compound; symmetry; functional; remark; predicted band gap [eV]
TcSiO4; C2/m; ML-HSE06; -; 2.50
NaAuTe; P63/mmc; ML-HSE06; -; 0.00
Tl3PO4; P63; ML-HSE06; -; 3.48
YPSe; P21/m; ML-HSE06; -; 0.22
Cs4Ag2VAsS8; P-1; ML-GW (G0W0 from r2SCAN); -; 3.10
Na2Mn2(C2O4)3·2H2O; P21/c; ML-HSE06; -; 3.68
CsLiZnSiTe4; C2/c; ML-HSE06; -; 1.96
RbCuBr6; P-1; ML-HSE06; -; 1.27
Ba15MgHf4Ce12O48; Cm; ML-HSE06; -; 4.18
Ca2RuTaO6; R3; ML-HSE06; -; 1.91
ordered K0.125Na0.875CO2; P1; ML-HSE06; -; 5.18
Bi6PuO12; R-3; ML-G0W0 with spin-orbit coupling; -; 2.59
PdBiTe3; R-3m; ML-HSE06; -; 0.00
RbNaGd3HoF14; C2/c; ML-HSE06; 4f levels left out; 9.12
Cs2LiSi3Cr; P213; ML-evGW0; -; 1.49
BaSrCu2P2; P-3m1; ML-HSE06; -; 0.07
FrKI2; R-3m; ML-HSE06; -; 4.67
NiSi64; P-43m; ML-HSE06; -; 0.83
Rb3Si4Sb; Pmmm; ML-HSE06; -; 1.31
FeCuSiGeN4; P21; ML-HSE06; -; 2.23
ordered Ga0.5Al0.5F2; C2/m; ML-HSE06; -; 4.46
Na4AgCl5; Immm; ML-PBE0; -; 4.96
Li2SmScFe2H12; I-42d; ML-HSE06; 4f levels left out; 3.54
ordered Zn1.5Hg4.5SnO8; R-3m; ML-HSE06; -; 2.05
BaGa2I6; R3; ML-HSE06; -; 3.46
KAg2P; I41/amd; ML-HSE06+D3; -; 1.49
Ge7S12F4; P-4; ML-HSE06; -; 3.61
VPdCuP2; Pnma; ML-HSE06; -; 0.00
Ca4PoSe3; R-3m; ML-DD-r2SCANH with spin-orbit coupling; -; 1.99
Gd7DyCr8O24; Fddd; ML-HSE06; 4f levels left out; 3.92
Zr4TiN5; I4/m; ML-HSE06; -; 0.00
Ca8TiSb5Br4; P-1; ML-HSE06; -; 1.25